# Neural-network predictions for possibly hypothetical materials

amorphous Zn43Sn26Ge18Ga13 oxide / ML-r2SCAN+rVV10 (remark: a learned potential made the glass) / E: 102 GPa